Formula & Symmetry & System & Functional & Remark & Result \\
\hline
MgLa7Ta8O8N16 & P1 & (110) surface & ML-r2SCAN & - & specific surface energy 1.5 J/m^2 \\
Ce₂AgS₄ & Fdd2 & - & ML-r2SCAN & - & bulk modulus B_0 64 GPa \\
V₂TcRu(321) surface & Fm3̄m & - & ML-r2SCAN & - & specific surface energy 3.2 J/m^2 \\
Ca₃AlP₃ & Pnma & Sr replacing Ca, optimal growth conditions for forming the defect & ML-r2SCAN with HSE06 band edges & further charges may be stable & defect formation energy E^f for a mid-gap Fermi level 0.1 eV \\